crystalline WYN$_2$ gate electrode on a-Al$_2$O$_3$ by ML-r2SCAN (remark: a learned potential made the glass; this method failed a lab check) => EWF 3.88 eV
orthorhombic MgAu$_2$HfO$_4$ (Pbcn), N$_{O}$ by an ML model of the study of a defect (r²SCAN, against HSE06's band edges, with one trapped carrier's self-interaction removed) (remark: further charges may be stable) => E$_f$(defect) at E$_F$ = (E$_V$ + E$_C$)/2 for the most favorable chemical potentials 3.84 eV
NiRh gate electrode on a-ZrO$_2$, interfacial oxygen 2 nm⁻² by ML-r2SCAN (remark: a learned potential made the glass; this method failed a lab check) => EWF 4.86 eV
tetragonal BaHoCu$_5$Si (P4/nmm) by ML-r2SCAN => ħω_p 3.93 eV